# Approximate values from a learned model for materials that may not exist (not simulated directly)

ML-r2SCAN+rVV10 run on amorphous Si38Hf37Al15Zr10 oxide (remark: a learned potential made the glass) finished: mass density (ρ) = 5.32 g/cm3
ML-r2SCAN+rVV10 run on amorphous In59H35Si6 oxide (remark: a learned potential made the glass) finished: mass density (ρ) = 5.89 g/cm3
ML-r2SCAN+rVV10 run on amorphous HfBAlLuOx (Hf:B:Al:Lu = 57:19:12:12) (remark: a learned potential made the glass) finished: mass density (ρ) = 7.75 g/cm3
ML-r2SCAN+rVV10 run on amorphous tin indium boron oxide (In/(Sn+In+B) = 0.21, B/(Sn+In+B) = 0.03) (remark: a learned potential made the glass) finished: mass density (ρ) = 6.57 g/cm3
ML-r2SCAN+rVV10 run on amorphous SiNbPOx (Si:Nb:P = 72:20:8) (remark: a learned potential made the glass) finished: mass density (ρ) = 2.64 g/cm3
ML-r2SCAN+rVV10 run on amorphous Sc46Hf38La16 oxide (remark: a learned potential made the glass) finished: mass density (ρ) = 6.59 g/cm3
ML-r²SCAN run on amorphous Mg–Ni–Al (45 at.% Mg, 33 at.% Ni and 22 at.% Al) (remark: a learned potential made the glass) finished: mass density (ρ) = 3.74 g/cm3
ML-r2SCAN+rVV10 run on amorphous BiZrTaOx (Bi:Zr:Ta = 46:46:8) (remark: a learned potential made the glass) finished: mass density (ρ) = 7.21 g/cm3
ML-r²SCAN run on amorphous Fe–Ir (58 at.% Fe and 42 at.% Ir) (remark: a learned potential made the glass) finished: mass density (ρ) = 13.06 g/cm3
ML-r2SCAN+rVV10 run on amorphous zirconium hafnium tellurium oxide (Hf/(Zr+Hf+Te) = 0.17, Te/(Zr+Hf+Te) = 0.12) (remark: a learned potential made the glass) finished: mass density (ρ) = 6.16 g/cm3
ML-r²SCAN run on amorphous Fe–Ga–O (72 at.% Fe, 7 at.% Ga and 21 at.% O) (remark: a learned potential made the glass) finished: mass density (ρ) = 6.97 g/cm3
ML-r²SCAN run on amorphous Ta–Ca–Nb–C (20 at.% Ta, 18 at.% Ca, 13 at.% Nb and 49 at.% C) (remark: a learned potential made the glass) finished: mass density (ρ) = 6.81 g/cm3
ML-r2SCAN+rVV10 run on amorphous BiZrOx (Bi:Zr = 54:46) (remark: a learned potential made the glass) finished: mass density (ρ) = 7.19 g/cm3
ML-r2SCAN+rVV10 run on amorphous BiPOx (Bi:P = 66:34) (remark: a learned potential made the glass) finished: mass density (ρ) = 6.92 g/cm3
ML-r2SCAN+rVV10 run on amorphous Ge–As–Se (5 at.% Ge, 12 at.% As and 83 at.% Se) (remark: a learned potential made the glass) finished: mass density (ρ) = 4.25 g/cm3
ML-r2SCAN+rVV10 run on amorphous AlMgOx (Al:Mg = 64:36) (remark: a learned potential made the glass) finished: mass density (ρ) = 3.03 g/cm3
ML-r²SCAN run on amorphous Fe–Si–B (76 at.% Fe, 10 at.% Si and 14 at.% B) (remark: a learned potential made the glass) finished: mass density (ρ) = 7.09 g/cm3
ML-r2SCAN+rVV10 run on amorphous Sn50Zn33Te17 oxide (remark: a learned potential made the glass) finished: mass density (ρ) = 6.13 g/cm3
ML-r2SCAN+rVV10 run on amorphous WAlYOx (W:Al:Y = 51:39:10) (remark: a learned potential made the glass) finished: mass density (ρ) = 5.01 g/cm3
ML-r2SCAN+rVV10 run on amorphous Al67Si22La11 oxide (remark: a learned potential made the glass) finished: mass density (ρ) = 3.42 g/cm3
ML-r2SCAN+rVV10 run on amorphous Sb57Ga8Se35 (remark: a learned potential made the glass) finished: mass density (ρ) = 5.62 g/cm3
ML-r2SCAN+rVV10 run on amorphous Ta75Nb25 oxide (remark: a learned potential made the glass) finished: mass density (ρ) = 6.59 g/cm3
ML-r2SCAN+rVV10 run on amorphous Ti55Al24Hf21 oxynitride with 50% N (remark: a learned potential made the glass) finished: mass density (ρ) = 5.42 g/cm3
ML-r2SCAN+rVV10 run on amorphous TaBaWTiOx (Ta:Ba:W:Ti = 57:17:14:12) (remark: a learned potential made the glass) finished: mass density (ρ) = 6.66 g/cm3